ML-DFT-r2SCAN gives LaAu2Zn3 (space group P6/mmm, No. 191) a net spin moment of 0.000 Bohr magnetons per atom. ML-DFT-r2SCAN gives Fe2Au2Zn7 (space group C2/m, No. 12) a net spin moment of 0.116 Bohr magnetons per atom. ML-DFT-PBEsol gives Zr3Mo2Ge3 (space group P6_3/mcm, No. 193) a net spin moment of 0.000 Bohr magnetons per atom. ML-r2SCANh predicts that Cu8OsMn3Se12 (space group P1) has a net spin moment of 0.320 Bohr magnetons per atom. ML-DFT-r2SCAN predicts that I3Sn2Ge3P6 (space group I-43m) has a net spin moment of 0.000 Bohr magnetons per atom. ML-r2SCAN+rVV10 predicts that Sr2PtSb2 (space group Cmc21) has a net spin moment of 0.000 Bohr magnetons per atom. ML-r2SCAN+rVV10 gives S2O2 (space group Pbca, No. 61) a net spin moment of 0.000 Bohr magnetons per atom. ML-DFT-r2SCAN predicts that Ta4Ga3Pt (space group P4/mmm, No. 123) has a net spin moment of 0.000 Bohr magnetons per atom. ML-DFT-r2SCAN gives Ti7Al3B20 (space group Pmmm, No. 47) a net spin moment of 0.000 Bohr magnetons per atom. ML-r2SCAN+rVV10 gives SrZnGe (space group Pnma) a net spin moment of 0.000 Bohr magnetons per atom. ML-DFT-r2SCAN gives Bi3Pd3In (space group Cmcm, No. 63) a net spin moment of 0.000 Bohr magnetons per atom. ML-DFT-r2SCAN gives Co5Ga4Sc (space group P4/m, No. 83) a net spin moment of 0.000 Bohr magnetons per atom. ML-r2SCAN+rVV10 predicts that Pd7RhSe8 (space group P-4, No. 81) has a net spin moment of 0.000 Bohr magnetons per atom. ML-r2SCAN+U predicts that Ca2NiTa2O8 (space group C2/c) has a net spin moment of 0.001 Bohr magnetons per atom. ML-DFT-r2SCAN gives LiGaAg3F10 (space group P1, No. 1) a net spin moment of 0.001 Bohr magnetons per atom. ML-r2SCAN+U gives LiBeTiF7 (space group P213) a net spin moment of 0.000 Bohr magnetons per atom.